These calculated values have been blurred a little, so none is exact.

The short answer is that the approximate HSE (0/-1) level relative to the valence band maximum for a Ga_{Si} center in α-quartz SiO2 (P3221) is 1.1 eV.
With exchange and correlation described by approximate HSE, the (-1/-2) level relative to the valence band maximum for Al_{Ge}-Ga_{Ge} in rutile GeO2 (P42/mnm) is 1.6 eV.
If approximate r²SCAN is used for La on Hf's site next to Ti on Hf's site in HfZrO4 (Pc, an ordered alloy), the resulting (-2/-3) level relative to the valence band maximum is about 4.4 eV.
The (-1/-2) level relative to the valence band maximum that approximate HSE assigns to Mg_{Hf}-Li_{i} in monoclinic HfO2 (P21/c) (remark: at or just beyond a band edge in HSE06) is about 5.97 eV.
Applied to Sr_{Hf}-W_{Hf} in m-HfO2, approximate r²SCAN gives the (-1/-2) level relative to the valence band maximum as about 2.84 eV.
For the (+1/-2) level relative to the valence band maximum for a vacancy of In next to interstitial H in bixbyite In2O3 (Ia-3) (remark: the host may rearrange around v_In–H_i(+1)), the approximate PBE0 value is 2.0 eV.
Modelling F_{O}-La_{Hf} in HfSiO4 (I41/amd) (remark: the host may rearrange around F_O–La_Hf(-2)) with approximate r²SCAN, one finds that the (0/-2) level relative to the valence band maximum is about 4.54 eV.
Q: What is the approximate HSE (-1/-2) level relative to the valence band maximum for Ca_{Al}-Ca_{Al} in corundum (Al2O3)? A: 1.72 eV.
Approximate PBE0 predicts the (0/-2) level relative to the valence band maximum for Ge on La's site next to Ge on La's site in hexagonal La2O3 (P-3m1) to be 3.58 eV.
We report the approximate r²SCAN (+1/-2) level relative to the valence band maximum for N_{O}-Sc_{Zr} in monoclinic ZrO2 (P21/c) as about 1.57 eV.
Note that the approximate HSE (+2/0) level relative to the valence band maximum for F on O's site next to F on O's site in α-quartz GeO2 (P3121) is about 2.76 eV.
We consider Ge_{Al}-N_{O} in corundum (Al2O3), for which the approximate PBE0 (+2/+1) level relative to the valence band maximum is about 0.8 eV.
Next is Mg_{Ga}-Va_{Ga} in β-Ga2O3 (remark: Mg_Ga–v_Ga(-3) may not be converged; Mg_Ga–v_Ga can rearrange into a lower defect), where approximate r²SCAN puts the (-2/-3) level relative to the valence band maximum at about 0.78 eV.
The approximate PBE0 (-1/-2) level relative to the valence band maximum for a Va_{B} center in cubic BN is about 2.86 eV.
Turning to Mg_{Si}-H_{i} in alpha-quartz SiO2 (remark: Mg_Si–H_i(-3) is lower with its parts further apart; the host may rearrange around Mg_Si–H_i(-3); Mg_Si–H_i(-3) may not be converged), the approximate PBE0 (-1/-3) level relative to the valence band maximum amounts to 7.75 eV.
We consider a Va_{Ga} center in CuAu-type In0.5Ga0.5As (an ordered alloy) (remark: v_Ga can rearrange into a lower defect), for which the approximate HSE (-1/-2) level relative to the valence band maximum is about 0.19 eV.
Here the (+1/0) level relative to the valence band maximum for a Pt_{Si} center in c-Si is given by approximate r²SCAN as about -0.2 eV.
